The following values are all machine-learning estimates of the named functional's results, rather than calculations or measurements. Some random noise has been added.

Estimated defect-pair binding energy for substitutional Mn on the Ge site adjacent to Sc at an interstitial site in SiGe, ordered as zinc blende (the real alloy is random) (remark: all defects neutral) (estimated HSE06): 2.4 eV.
Result for a single P atom replacing Ge and the Ti interstitial in adjacent positions in the germanium lattice, estimated HSE06 level, neutral-pair binding energy (positive when the pair is more stable than its separate neutral parts): 0.6 eV.
The estimated HSE06 number for the binding energy (neutral pair relative to its separate neutral parts, positive if bound) of Ba occupying one Zn site next to S substituting for O in wurtzite ZnO is -0.5 eV.
Property: work of adhesion (energy per area to part the interface into relaxed surfaces, leaving the impurity where the energy is lower); system: Ag(111) on molybdenum disilicide-type WSi2(001) with F at a dose of 1.2e15 cm^-2 trapped beneath the film (remark: this method has passed no lab check, and failed one on pairs that react); estimated r2SCAN+rVV10 value: about 0.71 J/m².
Property: best-site segregation energy (interface minus semiconductor interior); system: substitutional Be at the interface of SiGe(001) with an overlayer of RhSi (FeSi type) (remark: an idealized interface); estimated r2SCAN value: -1.4 eV.
Our estimated HSE06 estimate of the trapping energy (energy released when the neutral cluster binds one more neutral interstitial) for C at an interstitial site added to a vacancy whose nearest neighbours include three Te in Ge is 0.9 eV.
When Te on the O sublattice directly beside a single Ti interstitial in Y2O3 (remark: all defects neutral) is treated with estimated HSE06, the pairwise binding energy is about 0.6 eV.
The entry for scheelite-type LiYF4(101) covered first with 4.4 N atoms per square nanometre and then with Ta(110) (remark: this method failed a lab check: a work of adhesion's change between two substrates) records the estimated r2SCAN+rVV10 relaxed work of separation (cost per unit area of detaching the film, with the impurity on the more favourable face) as 0.52 J/m².
Method: estimated HSE06; property: interstitial-to-cluster binding energy; structure: the Nb_i defect trapped by a dopant-vacancy complex of composition BeV in Ge (remark: all defects neutral); value: about 3.1 eV.
This section concerns a vacancy whose nearest neighbours include two Sb and one Al in silicon, whose total binding energy (energy released on assembling the neutral cluster from isolated neutral defects) in estimated HSE06 is 4.87 eV.
With exchange and correlation described by estimated r2SCAN, the relaxed interfacial work of separation for Pd(001) deposited over H impurities at 4.5e14 cm⁻² on ZrO2(110) (polar orthorhombic hafnia structure) (remark: not checked against measurements) is about 0.97 J/m2.
As for Au(111) deposited over 1.1e15 O atoms per square centimetre on baddeleyite-type HfO2(-111) (remark: this method failed a lab check: a work of adhesion's change between two substrates), the relaxed work of separation (impurity left on the energetically preferred surface) with estimated r2SCAN+rVV10 comes out at 1.2 J/m2.
For reference, the estimated r2SCAN bulk-to-interface transfer energy (dopant energy at the best interface site minus that in the semiconductor) for substitutional Te at an interface site in the amorphous Al0.6Nd0.4O1.5/Si(001) stack (remark: an idealized interface; a learned potential made the glass) is about -0.20 eV.
At the estimated r2SCAN+rVV10 level, the relaxed separation work for a layer of Sb(0001) on a substrate of C-ended W2C(110) (ζ-Fe2N structure) with 7.5e14 atoms/cm² of C sandwiched between them (remark: this method has passed no lab check, and failed one on pairs that react) is about 0.7 J/m2.
When the La/Si(111) interface with Na at an interstitial site (remark: an idealized interface) is treated with estimated r2SCAN, the best-site segregation energy is about -0.6 eV.
